Estimated by a model fitted to DFT

Formula  Symmetry  System  Functional  Remark  Result
α-Al2O3  -  complex of a single N atom replacing O and the Nb-on-Al substitution at nearest-neighbour separation  ML-HSE06  shallow levels aren't counted  location of ε(+3/+2) above the valence band edge 0.6 eV
monoclinic ZrO2  -  nearest-neighbour configuration of the P-on-Zr substitution and the O_i defect  ML-HSE06  shallow levels aren't counted  ε(+2/+1) − E_V 1.03 eV
2H-MoS2  P63/mmc  La_Mo substitution paired with a missing S atom  ML-estimated HSE06  -  binding energy of the neutral pair 1.19 eV
alpha-quartz SiO2  -  C_O substitution next to a C atom at an interstitial site  ML-estimated HSE06  -  fixed-charge binding energy (q = 0) 4.28 eV
SiC  P63mc  Ta interstitial in the +4 charge state, 4H  ML-predicted HSE06  -  energy barrier for diffusion (excluding formation) 2.24 eV
C-type Y2O3  -  Hf_Y-Zn_Y pair  ML-HSE06  -  energy released by the reaction Hf_Y(0) + Zn_Y(-3) → Hf_Y–Zn_Y(-3) 0.48 eV
HfO2  Pca21  C on Hf's site next to Nb on Hf's site  ML-HSE06  -  binding energy (positive if they attract) (C_Hf(0) + Nb_Hf(0) → C_Hf–Nb_Hf(0)) 0.51 eV
HfSiO4  I41/amd  1NN complex of the O monovacancy with a single Na atom replacing Si  ML-estimated HSE06  -  energy gain upon Na_Si(-1) + v_O(+2) → Na_Si–v_O(+1) 3.65 eV
cubic BAs  F-43m  Sn_B-H_i pair  surrogate HSE06  shallow levels aren't counted  transition level above valence band (+2/+1) 0.21 eV
crystalline InGaZnO4, with Ga and Zn ordered in rows  -  Hf on Ga's site next to Li on Ga's site  ML-estimated HSE06  -  defect-pair binding energy for Hf_Ga(+1) + Li_Ga(-2) → Hf_Ga–Li_Ga(-1) 1.04 eV
β-Ga2O3  -  one Al atom in place of a host Ga atom directly beside substitutional P on the O site  ML-estimated HSE06  shallow levels aren't counted  +3/+1 level below the conduction band minimum 2.29 eV
In0.5Ga0.5As, with In and Ga in alternate (001) planes (the real alloy is mostly random)  -  complex of Al substituting for Ga and an extra, interstitial O atom  surrogate HSE06  -  binding energy of the complex formed via Al_Ga(0) + O_i(0) → Al_Ga–O_i(0) 0.3 eV
zinc-blende GaAs  -  complex of calcium replacing a gallium atom and a H_i interstitial  ML-estimated HSE06  -  binding energy (positive if they attract) (Fermi level at the conduction band's bottom) -0.09 eV
silicon  -  P on Si's site next to interstitial Co  estimated HSE06  -  binding energy (positive if they attract) (P_Si(+1) + Co_i(0) + e⁻ → P_Si–Co_i(0)) 0.24 eV
germanium  -  P substituting for Ge next to the Cl-on-Ge substitution  ML-predicted HSE06  -  binding energy (positive if they attract) (Cl_Ge(-1) + P_Ge(+1) → Cl_Ge–P_Ge(0)) 1.29 eV
β-Si3N4  -  Se in place of one N atom paired with interstitial Mn  estimated HSE06  shallow levels aren't counted  +3/+2 ionization level above the VBM 0.94 eV
bixbyite In2O3  -  Ti substituting for In beside Si in place of one O atom  ML-HSE06  shallow levels aren't counted  +3/+1 level below the conduction band minimum 0.71 eV
rutile SnO2  P42/mnm  interstitial Na as a nearest neighbour of Mn at a site normally held by Sn  surrogate HSE06  shallow levels aren't counted  +3/+2 level, VBM-referenced 0.04 eV
diamond  -  C_i-Na_i complex  surrogate HSE06  shallow levels aren't counted  E(0/-1) − E_VBM 3.5 eV
3C-GaP  -  complex of a Na_Ga substitution and a Sc atom occupying a Ga site  estimated HSE06  -  binding energy associated with Na_Ga(-2) + Sc_Ga(0) → Na_Ga–Sc_Ga(-2) 0 eV
wurtzite AlN  P63mc  complex of a Cd atom occupying an Al site and a Te_N substitution  surrogate HSE06  -  association energy for Cd_Al(+1) + Te_N(+2) → Cd_Al–Te_N(+3) 2.09 eV
wurtzite GaN  -  substitutional Fe on the Ga site and Hf occupying one Ga site side by side  estimated HSE06  -  binding energy (Fermi level at the valence band's top) 0.09 eV
rutile TiO2  -  Mn in interstitial configuration with charge +4  surrogate r2SCAN  -  kinetic barrier to long-range diffusion 1.28 eV
garnet Y3Al5O12  -  interstitial Ru atoms in the 0 charge state  estimated r2SCAN  -  hopping barrier for long-range diffusion 0.94 eV